None of the values below was calculated or measured; each is a machine-learned estimate of what the named method would yield. Some random noise has been added.

Applied to interstitial S and Nb at a site normally held by Cu in adjacent positions in the Cu2O (Pn-3m) lattice (remark: all defects neutral), surrogate HSE06 gives the pairwise binding energy as 3.8 eV.
We report the surrogate HSE06 binding energy (neutral pair relative to its separate neutral parts, positive if bound) for the 1NN complex of substitutional Sb on the Zr site with an interstitial vanadium atom in ZrO2 as about 1.3 eV.
The surrogate HSE06 value of the neutral binding energy (referenced to the two isolated neutral defects, positive if pairing is favoured) for a complex of O at a site normally held by P and one vanadium atom in place of a host In atom at nearest-neighbour separation in InP (F-43m) is 0.74 eV.
For Hf substituting for Zr and substitutional Pt on the Si site on neighbouring sites in ZrSiO4 (I41/amd), the surrogate HSE06 pair dissociation energy (energy needed to split the neutral pair into isolated neutral defects) is 0.4 eV.
Applied to the 1NN complex of a single B interstitial with the Ta_Ga substitutional defect in zinc-blende GaP, surrogate HSE06 gives the binding energy (energy released when two neutral defects form a neutral pair) as 1.79 eV.
The surrogate HSE06 functional places the defect-defect binding energy for one Zr atom in place of a host Ti atom adjacent to an interstitial Cr atom in TiO2 (I41/amd) (remark: all defects neutral) at about 0.30 eV.
According to surrogate HSE06, the pair binding energy (neutral charge states, negative if unbound) for Au on the Be sublattice directly beside Si on the Be sublattice in wurtzite BeO equals 6.38 eV.
The surrogate HSE06 value of the pairing energy (isolated neutral defects minus neutral pair, positive if bound) for an interstitial Li atom directly beside a vacant Cu site in cuprite Cu2O is 3.3 eV.
